# Machine-learning estimates for real and hypothetical materials

[ML-r²SCAN] glassy Sc0.56Sr0.44O1.28 (remark: a learned potential made the glass): predicted band gap including tail states = 3.66 eV
[ML-HSE] amorphous Si67Al25Sc8 oxide (remark: a learned potential made the glass): predicted band gap including tail states = 5.75 eV
[ML-HSE] glassy As55S45 (remark: a learned potential made the glass): predicted electronic band gap ignoring tail states = 2.33 eV
[ML-r²SCAN] glassy Si0.51Sc0.49O1.755 (remark: a learned potential made the glass): predicted band gap including tail states = 4.30 eV
[ML-r²SCAN] amorphous La49Al31Y12Ti8 oxide (remark: a learned potential made the glass): predicted band gap including tail states = 3.80 eV
[ML-r²SCAN] amorphous Ag93La7 oxynitride with 22% N (remark: a learned potential made the glass): predicted band gap including tail states = 1.82 eV
[ML-HSE] amorphous Si46Th37Y17 oxide (remark: a learned potential made the glass): predicted band gap including tail states = 5.66 eV
[ML-r2SCAN+D3] glassy As25S61Sb7Se7 (remark: a learned potential made the glass): predicted electronic band gap ignoring tail states = 1.87 eV
[ML-HSE] glassy As38Ga16S46 (remark: a learned potential made the glass): predicted electronic band gap ignoring tail states = 2.15 eV
[ML-r²SCAN] non-crystalline 34.2Al2O3–47SiO2–18.8TiO2 (mol%) (remark: a learned potential made the glass): predicted band gap including tail states = 3.12 eV
[ML-HSE] amorphous Mg53Sr39Ta8 oxynitride with 33% N (remark: a learned potential made the glass): predicted band gap including tail states = 2.87 eV
[ML-r2SCAN+D3] glassy As25Sb28Se9Te38 (remark: a learned potential made the glass): predicted electronic band gap ignoring tail states = 1.05 eV
[ML-HSE] amorphous Sb26Se74 (remark: a learned potential made the glass): predicted electronic band gap ignoring tail states = 1.39 eV
[ML-HSE] amorphous As54Al46 oxide (remark: a learned potential made the glass): predicted band gap including tail states = 4.77 eV
[ML-r²SCAN] amorphous Al46As40Y14 oxynitride with 34% N (remark: a learned potential made the glass): predicted band gap including tail states = 2.89 eV
[ML-HSE] glassy Ge0.79Ti0.21O2 (remark: a learned potential made the glass): predicted band gap including tail states = 4.75 eV
[ML-r²SCAN] amorphous Ge79Y13Al8 oxide (remark: a learned potential made the glass): predicted band gap including tail states = 3.68 eV
[ML-r2SCAN+D3] glassy As12Se72Si16 (remark: a learned potential made the glass): predicted electronic band gap ignoring tail states = 1.92 eV
[ML-r²SCAN] glassy Si0.47Y0.35Ta0.18OxNy (N/(N+O) = 0.17) (remark: a learned potential made the glass): predicted band gap including tail states = 3.30 eV
[ML-HSE] glassy Ta0.41Al0.3Si0.29O2.055 (remark: a learned potential made the glass): predicted band gap including tail states = 4.87 eV
[ML-HSE] amorphous Si58Mg26Ta16 oxide (remark: a learned potential made the glass): predicted band gap including tail states = 5.16 eV
[ML-HSE] glassy As55Se45 (remark: a learned potential made the glass): predicted electronic band gap ignoring tail states = 2.03 eV
[ML-r²SCAN] amorphous Ta46Si29Al21Sr4 oxide (remark: a learned potential made the glass): predicted band gap including tail states = 3.80 eV
[ML-r2SCAN+D3] amorphous Sn9Ga8Ge63Te20 (remark: a learned potential made the glass): predicted electronic band gap ignoring tail states = 1.21 eV